Learned estimates of DFT results for real and hypothetical materials:

| formula | symmetry | method | remark | highest optical phonon frequency at Γ [1/cm] |
|---|---|---|---|---|
| KZn(CO3)(OH) | Pc, #7 | ML-DFT-r2SCAN | without LO-TO splitting | 3381 |
| Er3Ag3Sb4 | I-43d, #220 | ML-DFT-r2SCAN | without LO-TO splitting | 174 |
| HfI4 | P2/c, #13 | ML-r2SCAN+rVV10 | without LO-TO splitting | 188 |
| RhTe3S8 | Cmmm, #65 | ML-r2SCAN+rVV10 | without LO-TO splitting | 376 |
| LaMnBN | P4/nmm, #129 | ML-DFT-r2SCAN | without LO-TO splitting | 886 |
| Y2CMoO8 | I-4, #82 | ML-DFT-r2SCAN | without LO-TO splitting | 1192 |
| MnAl5Ga4 | P4/mmm | ML-DFT-r2SCAN | without LO-TO splitting | 322 |
| Ba2B2P2H2O11 | C2/m, #12 | ML-DFT-r2SCAN | without LO-TO splitting | 3240 |